# Predictions of a model fitted to DFT for possibly hypothetical materials (not calculations)

- Ca2O(O2) [P2/c]: ML-r²SCAN + spin-orbit coupling valence-band spin-splitting constant 0.0000 eV Å